Predictions of a model fitted to DFT

crystal; space group; case; functional; remark; result
Y₂Pb₃Se₂S₄; #157; -; ML-r2SCAN+rVV10; -; mean electron effective mass 0.6 m_e
Na5Pr4Si4O16F; I-4; N on O's site; ML-r2SCAN with HSE06 band edges; "further charges may be stable; 4f levels left out"; transition level above valence band (0/-1) 2.6 eV
indium in copper at 500 K; -; -; ML-r2SCAN; -; free energy of segregation to grain boundaries -0.6 eV
Rh₄Eu₃Si₄; #217; -; ML-r2SCAN; -; bulk modulus 121 GPa